Surrogate-model predictions

Within ML-predicted r²SCAN+rVV10, PrHg(100) [Pm-3m]/CaO(100) [Fm-3m] (remark: this method failed a lab check: work of separation) is found to have a work of separation of 0.92 J/m².
V(100) [Im-3m]/TaSe₃(001) [P2₁/m] was studied in ML-predicted r²SCAN+rVV10, where its work of separation equals 2.9 J/m².
Tl₂PtCl₆(111) [Fm-3m]/RbErO₂(0001) [R-3m] was studied in ML-predicted r²SCAN+rVV10, where its work of separation equals 0.51 J/m².
Within ML-predicted r²SCAN+rVV10, TiSe(10-10) [P6₃/mmc]/NbSi₂(0001) [P6₂22] is found to have a work of separation of 1.95 J/m².
Fm-3m CoSi2(110) on Fd-3m LuRh2(111) was studied in ML-predicted r²SCAN+rVV10, where its work of separation equals 4.26 J/m².
NiAs(10-10) [P6₃/mmc]/HfC(100) [Fm-3m] was studied in ML-predicted r²SCAN+rVV10, where its work of separation equals 1.31 J/m².
LaRh(111) [Cmcm]/SrMg(100) [Pm-3m] was studied in ML-predicted r²SCAN+rVV10, where its work of separation equals 1.61 J/m².
Co₂FeSi(110) [Fm-3m]/K₂SnCl₆(110) [Fm-3m] was studied in ML-predicted r²SCAN+rVV10 (remark: this method failed a lab check: work of separation), where its work of separation equals 0.98 J/m².
Within ML-predicted r²SCAN+rVV10, Pbam Ru5Si3(100) on I41/amd Mg2NF(100) (remark: this method failed a lab check: work of separation) is found to have a work of separation of 2.29 J/m².
Within ML-predicted r²SCAN+rVV10, ZrTe(11-20) [P-6m2]/NdZn(100) [Pm-3m] is found to have a work of separation of 1.93 J/m².
Bi₂Ru₂O₇(110) [Fd-3m]/GeS(001) [Pnma] was studied in ML-predicted r²SCAN+rVV10 (remark: this method failed a lab check: work of separation), where its work of separation equals 1.42 J/m².
Within ML-predicted r²SCAN+rVV10, Os(0001) bonded to Mo₅Si₃(101) (remark: this method has passed no lab check, and failed one on pairs that react) is found to have a work of separation of 5.31 J/m².
Cu₁₅Si₄(110) [I-43d]/Pd(110) [Fm-3m] was studied in ML-predicted r²SCAN+rVV10, where its work of separation equals 4.15 J/m².
Within ML-predicted r²SCAN+rVV10, V(110) [Im-3m]/V₃Sn(111) [Pm-3n] is found to have a work of separation of 4.48 J/m².
Within ML-predicted r²SCAN+rVV10, Fe(110) bonded to WSi₂(110) (remark: this method has passed no lab check, and failed one on pairs that react) is found to have a work of separation of 4.62 J/m².
Within ML-predicted r²SCAN+rVV10, Fd-3m LaRh2(100) on Pnma Ni3B(011) is found to have a work of separation of 3.55 J/m².